RbAuO2 (Cmcm, No. 63)
functional: ML-r2SCAN with spin–orbit coupling
spin-splitting coefficient α_VB: 0.0000 eV Å

C7H14CdN2O11As2 (P-1, No. 2)
functional: ML-r2SCAN with spin–orbit coupling
spin-splitting coefficient α_VB: 0.0000 eV Å